Surrogate-model predictions for real and hypothetical materials (not simulated directly)

ML-r2SCAN, without spin-orbit coupling, averaged at 300 K, over all directions gives RbBiMo2O8 (rubidium bismuth molybdenum oxide) in #14 a mean hole mass of 2.8 mₑ.
ML-r2SCAN with HSE06's shift predicts that a-Ti0.8Al0.2O1.9 (remark: a learned potential made the glass; this method failed a lab check) has a predicted Tauc gap of 4.1 eV.
ML-r2SCAN predicts that CuAlNbTeO8 in #14 has a hole mass of 9 m_e.
ML-r2SCAN+rVV10 with HSE06 band edges predicts that a Dy_Tb center in Tb2OSeF2 in #176 (remark: further charges may be stable; 4f levels left out) has a transition level above valence band (0/-1) of 3.7 eV.
ML-r2SCAN+rVV10 with HSE06 band edges predicts that the Pm-3m HoTl(100)/I-43m lithium orthoniobate (100) interface (remark: this method failed a lab check; 4f levels left out) has an electron barrier of 0.6 eV.
ML-r2SCAN+rVV10 predicts that Im-3m niobium(110) on Pm-3m cesium lead bromide (100) (remark: this method failed a lab check) has a work of separation of 1.5 J/m².
ML-r2SCAN+rVV10 with HSE06 band edges predicts that a film of zinc(0001) on barium oxide (110) has an electron barrier of 0.6 eV.
ML-r2SCAN+rVV10 gives Cs2GeTe2S in C2 (temperature: 300) a mean lattice thermal conductivity with one isotope of each element at 300 K by the Boltzmann equation in r2SCAN of 0.3 W/(m K).